Task: estimate the ML-r2SCAN+rVV10 result for melt-quenched amorphous (La2O3)0.22(ZnO)0.329(GeO2)0.232(WO3)0.22 (remark: a learned potential made the glass).
Answer: formation energy relative to the pure elements -2.59 eV/atom

Q: What does ML-r²SCAN give for melt-quenched amorphous Nb37Zr31Al17N15 (at.%) (remark: a learned potential made the glass)?
A: The formation energy relative to the pure elements is -0.48 eV/atom.

Task: estimate the ML-r2SCAN+rVV10 result for melt-quenched amorphous Hf0.91W0.09O1.599N0.327 (remark: a learned potential made the glass).
Answer: formation energy relative to the pure elements -3.21 eV/atom

Q: What does ML-r2SCAN+rVV10 give for amorphous Hf68Al14Cu10Si8 oxide (remark: a learned potential made the glass)?
A: The formation energy relative to the pure elements is -3.44 eV/atom.

Q: What does ML-r2SCAN+rVV10 give for melt-quenched amorphous (Ta2O5)0.651(Nb2O5)0.183(ZnO)0.165 (remark: a learned potential made the glass)?
A: The formation energy relative to the pure elements is -2.92 eV/atom.

Q: What does ML-r2SCAN+rVV10 give for melt-quenched amorphous (Al2O3)0.54(P2O5)0.24(Sc2O3)0.22 (remark: a learned potential made the glass)?
A: The formation energy relative to the pure elements is -3.16 eV/atom.

Q: What does ML-r2SCAN+rVV10 give for amorphous As37Si6Se57 (remark: a learned potential made the glass)?
A: The formation energy relative to the pure elements is -0.09 eV/atom.

Q: What does ML-r2SCAN+rVV10 give for melt-quenched amorphous (SiO2)0.54(ZrO2)0.46 (remark: a learned potential made the glass)?
A: The formation energy relative to the pure elements is -3.24 eV/atom.

Task: estimate the ML-r²SCAN result for melt-quenched amorphous Co58B14P28 (at.%) (remark: a learned potential made the glass).
Answer: formation energy relative to the pure elements -0.20 eV/atom

Q: What does ML-r2SCAN+rVV10 give for amorphous Ge12Ag17Fe71 (remark: a learned potential made the glass)?
A: The formation energy relative to the pure elements is 0.19 eV/atom.

Task: estimate the ML-r2SCAN+rVV10 result for melt-quenched amorphous Zn8Sb8Se84 (at.%) (remark: a learned potential made the glass).
Answer: formation energy relative to the pure elements -0.05 eV/atom

Task: estimate the ML-r2SCAN+rVV10 result for melt-quenched amorphous Ga12Te42S46 (at.%) (remark: a learned potential made the glass).
Answer: formation energy relative to the pure elements -0.14 eV/atom